Estimated by a model fitted to DFT

ML-HSE06 hybrid DFT gives the Co_i-Cr_i associate in germanium-I a binding energy (positive if they attract) (between neutral defects) of 0.47 eV. ML-estimated HSE06 hybrid DFT predicts that the S_O-Vac_Ge associate in rutile germanium dioxide (remark: shallow levels aren't counted) has a transition level above valence band (+3/+2) of 0.99 eV. ML-HSE06 hybrid DFT predicts that Re on Zn's site next to Sn on Zn's site in wurtzite ZnO (P63mc) (remark: shallow levels aren't counted) has a transition level above valence band (+2/+1) of 2.07 eV. surrogate HSE06 hybrid DFT gives the Nb_B-O_i associate in c-boron nitride (remark: shallow levels aren't counted) a transition level below conduction band (+1/0) of 3.33 eV. ML-estimated r2SCAN meta-GGA predicts that diffusion of the Ru_Si-Vac_Si complex in 3C-silicon carbide (F-43m) (neutral charge state) has a migration barrier of 4.87 eV. ML-estimated HSE06 hybrid DFT predicts that the B_C-Zn_C associate in cubic diamond (carbon) (remark: shallow levels aren't counted) has a transition level above valence band (-2/-3) of 5.27 eV. ML-HSE06 hybrid DFT gives the Lu_Hf-Si_O associate in monoclinic hafnium oxide a binding energy (positive if they attract) (Lu_Hf(-1) + Si_O(-1) → Lu_Hf–Si_O(-2)) of -0.1 eV. ML-HSE06 hybrid DFT gives Cu on Ga's site next to Li on Ga's site in zinc-blende GaAs (F-43m) (remark: shallow levels aren't counted) a transition level above valence band (-3/-4) of 1.3 eV. ML-HSE06 hybrid DFT gives Ga on N's site next to Ge on Ga's site in wurtzite GaN (P63mc) a binding energy (positive if they attract) (Ga_N(-2) + Ge_Ga(+1) → Ga_N–Ge_Ga(-1)) of 1.81 eV. surrogate HSE06 hybrid DFT gives the Al_Zr-Si_O associate in monoclinic ordered Hf0.5Zr0.5O2 (Pc) (ordered arrangement of the alloy atoms) a binding energy (positive if they attract) (Al_Zr(-1) + Si_O(+2) → Al_Zr–Si_O(+1)) of 2.1 eV. ML-estimated r2SCAN meta-GGA predicts that Mn migration by the interstitial mechanism in ZrO2 (P42/nmc) (tetragonal, charge +1) has a migration barrier of 1.93 eV. surrogate HSE06 hybrid DFT predicts that the Ge_Be-Sr_Be associate in wurtzite beryllium oxide (P63mc) has a binding energy (positive if they attract) (Fermi level at mid-gap) of 0.16 eV. ML-predicted HSE06 hybrid DFT predicts that the Ag_Ga-Fe_Ga associate in β-gallium oxide (C2/m) has a binding energy (positive if they attract) (Ag_Ga(0) + Fe_Ga(0) → Ag_Ga–Fe_Ga(0)) of 0.24 eV. ML-predicted HSE06 hybrid DFT gives Mo migration by the interstitial mechanism in Sc2O3 (Ia-3) (bixbyite, charge +2) a migration barrier of 2.15 eV. ML-HSE06 hybrid DFT predicts that the C_Si-C_Si associate in beta-silicon nitride has a binding energy (positive if they attract) (C_Si(+1) + C_Si(+1) → C_Si–C_Si(+2)) of 0.97 eV. ML-HSE06 hybrid DFT gives the Ga_Mo-Ga_Mo associate in 2H-molybdenum disulfide (P63/mmc) a binding energy (positive if they attract) (between neutral defects) of 0.62 eV. ML-estimated HSE06 hybrid DFT predicts that Pt on Si's site next to vanadium (V, which isn't a vacancy) on Si's site in zinc-blende SiGe (F-43m) (an ordered alloy) has a binding energy (positive if they attract) (Pt_Si(0) + vanadium_Si(0) → Pt_Si–vanadium_Si(0)) of 0.3 eV. ML-estimated HSE06 hybrid DFT predicts that the N_O-Na_Al associate in α-alumina (R-3c) has a binding energy (positive if they attract) (N_O(+3) + Na_Al(+1) → N_O–Na_Al(+4)) of 3.68 eV. ML-predicted HSE06 hybrid DFT predicts that B on Ce's site next to N on O's site in ceria (CeO2) (Fm-3m) (remark: shallow levels aren't counted) has a transition level above valence band (+3/+2) of 1.73 eV. surrogate r2SCAN meta-GGA gives Zr diffusing interstitially in zinc-blende cadmium telluride (F-43m) (4+ charge state) a migration barrier of 1.55 eV. ML-HSE06 hybrid DFT gives the Al_Si-Zn_Si associate in diamond cubic silicon (Fd-3m) (remark: shallow levels aren't counted) a transition level above valence band (0/-1) of 0.28 eV. ML-estimated HSE06 hybrid DFT gives the Mn_Al-N_Al associate in wurtzite aluminum nitride a binding energy (positive if they attract) (Mn_Al(0) + N_Al(0) → Mn_Al–N_Al(0)) of 1.24 eV. ML-predicted HSE06 hybrid DFT predicts that I on O's site next to Mg on Sn's site in rutile SnO2 (P42/mnm) (remark: shallow levels aren't counted) has a transition level above valence band (+1/-1) of 1.55 eV. ML-HSE06 hybrid DFT predicts that Al on Si's site next to N on O's site in alpha-quartz SiO2 (P3221) has a binding energy (positive if they attract) (Al_Si(+1) + N_O(+1) → Al_Si–N_O(+2)) of 2.66 eV. estimated r2SCAN meta-GGA gives As migration by the interstitial mechanism in YF3 (Pnma) (orthorhombic, charge +1) a migration barrier of 0.98 eV. estimated HSE06 hybrid DFT gives the Li_In-Ta_In associate in CuAu-I ordered In0.5Ga0.5As (ordered arrangement of the alloy atoms) a binding energy (positive if they attract) (between neutral defects) of 1.84 eV. surrogate r2SCAN meta-GGA predicts that Ta diffusing interstitially in zinc-blende gallium phosphide (F-43m) (4+ charge state) has a migration barrier of 2.1 eV. surrogate HSE06 hybrid DFT gives Si on Zn's site next to a vacancy of Zn in zinc-blende ZnSe (F-43m) (remark: shallow levels aren't counted) a transition level below conduction band (+2/+1) of 2.36 eV. surrogate HSE06 hybrid DFT gives the Ni_Mg-Mn_i associate in rock-salt magnesium oxide (remark: shallow levels aren't counted) a transition level above valence band (0/-1) of 5.14 eV. ML-HSE06 hybrid DFT predicts that the Na_Ga-P_Zn associate in monoclinic IGZO (P2/m) (ordered arrangement of the alloy atoms) (remark: shallow levels aren't counted) has a transition level above valence band (+2/+1) of 0.25 eV.